{"compound": "Ga3Al on amorphous SiO2", "method": "ML-r²SCAN", "remark": "a learned potential made the glass", "unrelaxed work of separation [J/m²]": 0.4}
{"compound": "a-SiO2/crystalline Mo3V interface", "method": "ML-r²SCAN", "remark": "a learned potential made the glass", "unrelaxed work of separation [J/m²]": 1.8}
{"compound": "a-HfO2/Ir3Ru interface", "method": "ML-r²SCAN", "remark": "a learned potential made the glass", "unrelaxed work of separation [J/m²]": 2.0}
{"compound": "a-ZrO2/crystalline MoCr interface", "method": "ML-r²SCAN", "remark": "a learned potential made the glass", "unrelaxed work of separation [J/m²]": 2.9}
{"compound": "crystalline RuV on amorphous Al2O3 with 7 O/nm² between them", "method": "ML-r²SCAN", "remark": "a learned potential made the glass", "unrelaxed work of separation [J/m²]": 2.0}
{"compound": "a-HfO2/NiSi3 interface, with 2 O/nm² at the interface", "method": "ML-r²SCAN", "remark": "a learned potential made the glass", "unrelaxed work of separation [J/m²]": 2.8}
{"compound": "largely disordered LaY on amorphous Al2O3", "method": "ML-r²SCAN", "remark": "a learned potential made the glass", "unrelaxed work of separation [J/m²]": 4.2}
{"compound": "a-ZrO2/Fe interface", "method": "ML-r²SCAN", "remark": "a learned potential made the glass", "unrelaxed work of separation [J/m²]": 2.3}
{"compound": "a-Al2O3/crystalline OsRu interface", "method": "ML-r²SCAN", "remark": "a learned potential made the glass", "unrelaxed work of separation [J/m²]": 1.4}
{"compound": "a-Al2O3/Ni3Hf interface", "method": "ML-r²SCAN", "remark": "a learned potential made the glass", "unrelaxed work of separation [J/m²]": 2.1}
{"compound": "a-HfO2/Mo3Tc interface", "method": "ML-r²SCAN", "remark": "a learned potential made the glass", "unrelaxed work of separation [J/m²]": 2.7}
{"compound": "a-Al2O3/Re3Be interface", "method": "ML-r²SCAN", "remark": "a learned potential made the glass", "unrelaxed work of separation [J/m²]": 2.4}